At the ML-r2SCAN level, Ni6Co2Ga in No. 63 shows an average sound speed v_avg of 3.50 km/s.
According to ML-r2SCAN, Sr4PtO6 in R-3c has an average sound speed v_avg of 3.20 km/s.
According to ML-r2SCAN+rVV10, Ni5SiS2 in No. 139 has an average sound speed v_avg of 3.05 km/s.
At the ML-r2SCAN level, Sc2Nb3Rh in No. 164 shows an average sound speed v_avg of 2.95 km/s.